Estimates, from a fitted model

LaCd1.21Pb1.79 (No. 221) has an ML-estimated a-axis lattice constant of approximately 0.681 nm.
Na2Sc5AuO11 (P4/mbm) has an ML-estimated a-axis lattice constant of approximately 0.842 nm.